Formula & Space group & System & Theory & Remark & Result \\
\hline
Ga$_{38}$As$_{11}$Te$_{29}$S$_{22}$ glass (at.%) & - & - & ML-hybrid DFT (HSE06) & a learned potential made the glass & predicted E$_g$ excluding tail states 2.0 eV \\
BeTi/SiO$_2$ & - & - & ML-DFT (r2SCAN) & a learned potential made the glass; this method failed a lab check & metal gate effective work function 3.7 eV \\
(La$_2$O$_3$)$_{0.493}$(MgO)$_{0.507}$ glass & - & - & ML-r2SCAN+rVV10 & a learned potential made the glass & formation energy per atom (E$_{form}$) -3.4 eV atom⁻¹ \\
amorphous B39Ti36Te20Ni5 oxide & - & - & ML-r2SCAN+rVV10 & a learned potential made the glass & formation energy per atom (E$_{form}$) -2.5 eV atom⁻¹ \\
low-temperature tetragonal CoLa$_2$O$_4$ & - & O-site F & ML-r2SCAN with HSE06 band edges & further charges may be stable & (+/0) thermodynamic transition level above the valence band edge 3.0 eV \\
orthorhombic BeZnO$_2$ & Pbca & - & ML-DFT (r2SCAN) & - & predicted E$_{gap}$ 3.3 eV \\
tetragonal Pd$_{12}$NbY$_3$ & P4/mmm & - & ML-hybrid DFT (HSE06) & - & predicted E$_{gap}$ 0.0 eV \\
V$_3$Si(100) deposited on Ba$_4$As$_2$O(001) & - & - & ML-r2SCAN+rVV10 with HSE06 band edges & this method failed a lab check & Schottky barrier Φ$_n$ 0.1 eV \\
amorphous Sn86Si14 oxide & - & - & ML-r2SCAN+rVV10 & a learned potential made the glass & formation energy per atom (E$_{form}$) -1.9 eV atom⁻¹ \\
orthorhombic MnCuB$_4$ & Pbam & - & ML-DFT-PBEsol & - & bulk resistivity at room temperature 38 micro-ohm cm \\
orthorhombic MoO$_2$Br$_2$·H$_2$O & Pmn2$_1$ & - & ML-hybrid DFT (HSE06) & - & high-frequency relative permittivity 3.8 \\
KScSnBr6 & P-31c & (10-12) surface & ML-r2SCAN+rVV10 & - & ionization energy 6.3 eV \\
ReSi on BeTe(001) & - & - & ML-DFT (r2SCAN) & - & γ$_{int}$ 1.8 J/m² \\
monoclinic CaSr$_5$S$_6$ & C2/m & - & ML-r2SCAN+rVV10 & - & shear modulus 37 GPa \\
triclinic C$_{13}$H$_{22}$B$_2$N$_2$Zn & P$\bar{1}$ & temperature: 300 & ML-r2SCAN+rVV10 & - & r2SCAN-BTE orientationally averaged lattice thermal conductivity at 300 K in the isotopically pure limit 1.2 W m-1 K-1 \\
orthorhombic CdTlBrF$_2$ & Cmc2$_1$ & - & ML-r2SCAN+rVV10 & - & effective mass of a hole (m*$_h$) 1.8 m_e \\
1L PtSe$_2$ supported on TiN(100) & - & - & ML-r2SCAN+rVV10 & - & unrelaxed W$_{sep}$ 1.0 J/m² \\
monoclinic Sm$_2$GeO$_5$ & C2/c & - & ML-hybrid DFT (HSE06) & 4f levels left out & predicted E$_{gap}$ 5.7 eV \\
amorphous B12Se88 & - & - & ML-r2SCAN+rVV10 & a learned potential made the glass & Young's modulus of elasticity 13 GPa \\
Mg2Ti2Ru & I4/mmm & (001) surface & ML-DFT (r2SCAN) & - & work function Φ 3.1 eV \\
GdInO$_3$(11$\bar{2}$0)/CuGaSe$_2$(110) heterostructure & - & - & ML-r2SCAN+rVV10 with HSE06 band edges & 4f levels left out & ΔE$_v$ (film relative to the substrate) -2.3 eV \\
tetragonal PbSr$_3$Se$_2$S$_2$ & P4/mmm & - & ML-r2SCAN+rVV10 & - & predicted E$_{gap}$ 1.4 eV \\
cubic Al$_3$MgLa$_5$ & F$\bar{4}$3m & - & ML-DFT (r2SCAN) & - & bulk modulus K 43 GPa \\
orthorhombic Ga$_2$ZnAg$_4$ & Immm & - & ML-DFT (r2SCAN) & - & predicted E$_{gap}$ 0.0 eV \\
F-43m ZnS(110) on Fm-3m PbSe(110), fit 3 & - & - & ML-r2SCAN+rVV10 with HSE06 band edges & - & ΔE$_v$ (film relative to the substrate) -1.3 eV \\
GdOF & P4/nmm & F vacancy & an ML model of the study of a defect (r2SCAN, against HSE06's band edges) & further charges may be stable & defect formation energy (DFE) with E$_F$ at the center of the band gap, under defect-favoring growth conditions -0.8 eV \\
Nb2O5 & C2/c & interstitial H, in the growth that favours it most & ML-r2SCAN with HSE06 band edges & further charges may be stable & E$_{form}$ (E$_F$ at midgap) -0.6 eV \\
(ZnO)$_{0.77}$(SiO$_2$)$_{0.14}$(GeO$_2$)$_{0.09}$ glass & - & - & ML-DFT (r2SCAN) & a learned potential made the glass & ε(0) 11 \\
triclinic hafnium titanate & P$\bar{1}$ & O-site Cl & ML-r2SCAN with HSE06 band edges & further charges may be stable & (+/0) thermodynamic transition level above the valence band edge 3.9 eV \\
TaCoP2 & P63/mmc & - & ML-DFT (r2SCAN) & - & shear modulus 121 GPa \\
Nb$_6$C$_5$ on top of InAlAs$_2$(001) & - & - & ML-DFT (r2SCAN) & - & γ$_{int}$ 1.2 J/m² \\
Dy3ScSnC2 & Amm2 & - & ML-DFT (r2SCAN) & - & orientation-averaged linear expansion coefficient α(300 K) 8 ×10⁻⁶ K⁻¹ \\